Task: estimate the ML-r2SCAN result for the (01-14) Zr4Be2C5 surface (P-3m1).
Answer: work function 4.02 eV

Q: What does ML-r2SCAN give for Y7CuPd40Sn8 (I4/mmm)?
A: The formation energy is -0.68 eV per atom.

Task: estimate the ML-r2SCAN result for Mo6AlSn (R3).
Answer: bulk modulus 230 GPa

Task: estimate the ML-r2SCAN+rVV10 result for Sb(0001) on TiSi-ended Ti5Si3(0001) (Mn5Si3 structure) (remark: this method failed a lab check).
Answer: work of separation 1.43 J/m²

Task: estimate the ML-HSE06 result for SrBaCu2O4 (I4/mmm).
Answer: electronic permittivity 5.08

Task: estimate the ML-HSE06 result for the (011) Fr2NiSe2 surface (Immm) (from the bulk band edges).
Answer: ionization potential 3.28 eV

Task: estimate the ML-r2SCAN with HSE06 band edges result for As_Si in CrSi2 (chromium disilicide) (P6_222) (remark: further charges may be stable).
Answer: transition level above valence band (+1/0) 1.01 eV

Q: What does ML-HSE06 give for MnInAlS4 (C2/c)?
A: The electronic permittivity is 5.58.

Q: What does an ML model of a dielectric-dependent hybrid with spin–orbit coupling give for a β-(Al0.75In0.25)2O3/β-Al0.25In0.25Ga1.5O3 heterostructure grown on β-Al0.5In0.5GaO3(001) (remark: this method failed a lab check)?
A: The hole barrier from the first layer into the second is -0.33 eV.

Task: estimate the ML-r2SCAN result for the (0001) AgTlO2 surface (R-3m) (from the bulk band edges).
Answer: ionization potential 4.79 eV

Q: What does ML-r2SCAN give for Sc3Y4O12 (P4/n) (remark: without LO-TO splitting)?
A: The highest zone-center phonon frequency is 766 cm⁻¹.

Task: estimate the ML-r2SCAN+rVV10 result for a-ITZO (Zn:In:Sn = 39:34:27) (remark: a learned potential made the glass).
Answer: density 6.44 g/cm³

Q: What does ML-r2SCAN with HSE06 band edges give for ZrOs2 on Ge(001) (remark: this method failed a lab check)?
A: The electron barrier is 0.42 eV.

Q: What does ML-PBEsol give for Li2BaF4 (Fd-3m)?
A: The formation energy is -3.25 eV per atom.

Task: estimate the ML-r2SCAN result for HfNi2Ga on a β-Ga2O3 (001) substrate.
Answer: interface energy 0.02 J/m²

Q: What does ML-r2SCAN give for Zn2AgH12C18N15 (P-1)?
A: The static dielectric constant is 3.94.

Task: estimate the ML-r2SCAN result for Mg2Al4Zn3Te8Se3 (P-3m1).
Answer: shear modulus 15.7 GPa

Task: estimate the ML-HSE06 result for TlKSe3 (P-1).
Answer: predicted band gap 1.25 eV

Task: estimate the ML-r2SCAN with HSE06 band edges result for v_Ba in BaGa2As2 (P2/m) (in the growth that favours it most) (remark: further charges may be stable).
Answer: formation energy with Fermi level in mid gap 0.27 eV

Q: What does ML-r2SCAN give for La2Ni3Pt2 (Pmma)?
A: The predicted band gap is 0.00 eV.

Task: estimate the ML-r2SCAN+rVV10 result for RuAl(110) on Al-ended Ti3AlC2(0001) (312 MAX structure) (remark: this method failed a lab check).
Answer: work of separation 3.97 J/m²

Q: What does ML-r2SCAN give for Mg2Pd3PtIn2 (P3m1)?
A: The predicted band gap is 0.00 eV.

Task: estimate the ML-r2SCAN+rVV10 result for Bi (0001) in contact with LaAlO3 (11−20) (remark: this method failed a lab check).
Answer: work of separation 0.39 J/m²

Q: What does ML-HSE06 with spin–orbit coupling give for a GaAsSb (31.25% Sb)/AlAsSb (37.5% Sb) heterostructure grown on GaAs(001) (remark: this method failed a lab check)?
A: The hole barrier from the first layer into the second is 0.36 eV.

Task: estimate the ML-r2SCAN+rVV10 result for Ir (001) in contact with Al-terminated V2AlC (0001) (remark: this method failed a lab check).
Answer: work of separation 5.54 J/m²

Task: estimate the ML-r2SCAN+rVV10 result for W (110) in contact with CoO-terminated PtCoO2 (01−11) (remark: this method failed a lab check).
Answer: work of separation 3.87 J/m²

Q: What does ML-r2SCAN+rVV10 give for amorphous Hf69Zr20Te7Ni4 oxide (remark: a learned potential made the glass)?
A: The Young's modulus is 136 GPa.

Task: estimate the ML-HSE06 result for v_Sb in CdZnSi2Sb4 (I-4) (remark: further charges may be stable).
Answer: transition level above valence band (+1/0) 0.12 eV

Q: What does ML-r2SCAN+rVV10 give for Au (111) in contact with Ti5Si3 (10−10) (remark: this method failed a lab check)?
A: The work of separation is 3.17 J/m².

Q: What does ML-r2SCAN give for NaLiCO3 (lithium sodium carbonate) (P-6)?
A: The predicted band gap is 5.06 eV.

Task: estimate the ML-r2SCAN with HSE06 band edges result for a dysprosium-for-copper substitution in CuAl$_3$P$_2$Se$_2$ (P$\bar{4}$m2, no. 115) (remark: further charges may be stable; 4f levels left out).
Answer: transition level above valence band (+1/0) 1.62 eV

Q: What does ML-r2SCAN give for CsK2Mg3H9 (R-3m)?
A: The shear modulus is 23.1 GPa.